{"formula": "C24H38Cu2", "sg": "No. 2", "xc": "ML-r2SCAN+rVV10 shifted to the HSE06 gap", "double refraction for 589 nm light": 0.139}
{"formula": "Sc2AsSe", "sg": "No. 12", "xc": "ML-r2SCAN+D4", "elastic modulus [GPa]": 147}
{"formula": "Cu2CdSnTe3S", "sg": "No. 8", "case": "In(Sn) center, optimal growth conditions for forming the defect", "xc": "ML-r2SCAN+rVV10 with HSE06 band edges", "remark": "further charges may be stable", "formation energy at the VBM for charge state 0 [eV]": 0.56}
{"formula": "(010) HgAlH5 surface", "sg": "No. 71", "xc": "ML-r2SCAN meta-GGA", "occupied surface-state energy referenced to the valence band top [eV]": 0.186}
{"formula": "CeNi2Sn2", "sg": "No. 139", "xc": "ML-r2SCAN meta-GGA", "imaginary part of the dielectric constant at a wavelength of 633 nm": 11.6}
{"formula": "Sc10TlGaTe4S3", "sg": "P312", "xc": "ML-r2SCAN meta-GGA", "hyperbolic bandwidth [eV]": 0.000}
{"formula": "Sr2PtAgAl4", "sg": "Amm2", "xc": "ML-r2SCAN meta-GGA", "lowest plasmon energy [eV]": 12.4}
{"formula": "Ti5Zn4Al", "sg": "No. 156", "xc": "ML-r2SCAN meta-GGA", "total DOS at the Fermi energy calculated with SOC [per eV per atom]": 0.499}
{"formula": "amorphous Sc36Si33La31 oxide", "xc": "ML-r2SCAN+rVV10", "remark": "a learned potential made the glass", "mean cation coordination number": 5.67}
{"formula": "LaAu9Bi2", "sg": "No. 123", "xc": "ML-r2SCAN meta-GGA", "lowest Drude plasma frequency [eV]": 3.52}
{"formula": "AuSiTe", "sg": "No. 14", "xc": "ML-r2SCAN+rVV10", "DOS effective mass m*_DOS (holes) [m0]": 1.42}
{"formula": "In4Ga5Sb", "sg": "No. 129", "xc": "ML-r2SCAN meta-GGA", "cohesive energy with SOC [eV atom⁻¹]": 2.42}
{"formula": "Ga7Ti8AsF48", "sg": "No. 2", "xc": "ML-r2SCAN+U and HSE06", "frequency ω of the strongest infrared-active mode [1/cm]": 511}
{"formula": "C22H34Br6N2Pd2", "sg": "P-1", "xc": "ML-r2SCAN+rVV10", "atomic volume [Å³ per atom]": 10.7}
{"formula": "Pt5In2Ga2", "sg": "No. 12", "xc": "ML-r2SCAN meta-GGA", "volume-normalised absorption cross-section of a small spherical particle in water over 400–700 nm [μm²/μm³]": 18.5}
{"formula": "LaPt2", "sg": "Imma", "xc": "ML-r2SCAN meta-GGA", "zero-point energy (ZPE) [meV atom⁻¹]": 17.8}
{"formula": "PdPt2Cu6", "sg": "No. 166", "xc": "ML-r2SCAN meta-GGA", "reflectivity at 550 nm [%]": 63.4}
{"formula": "tetragonal PtS", "case": "at 300 kelvin", "xc": "ML-r2SCAN meta-GGA", "κ_L at 100 nm grain size [W m-1 K-1]": 26.5}
{"formula": "orthorhombic antiperovskite Ca3SiO", "sg": "No. 62", "case": "Tm(Ca) center", "xc": "ML-r2SCAN with HSE06 band edges", "remark": "further charges may be stable; 4f levels left out", "(0/+) donor level below the conduction band [eV]": 0.00}
{"formula": "ZnIn2Se4", "sg": "No. 82", "xc": "ML-r2SCAN meta-GGA", "estimated derivative of the band gap with respect to ln V [eV]": -1.00}
{"formula": "Cs2Zn3AgSI7", "sg": "No. 19", "xc": "ML-r2SCAN+rVV10", "gravimetric heat capacity at constant volume (298 K) [J/(g K)]": 0.227}
{"formula": "La3Mg4Rh4", "sg": "Immm", "xc": "ML-r2SCAN meta-GGA", "imaginary part of the interband dielectric function at 0.5 eV": 67}
{"formula": "Nb2Rh5Ge", "sg": "No. 65", "xc": "ML-r2SCAN meta-GGA", "elastic modulus [GPa]": 241}
{"formula": "YThBiTeIr", "sg": "No. 166", "xc": "ML-r2SCAN meta-GGA", "maximum plasma frequency [eV]": 1.25}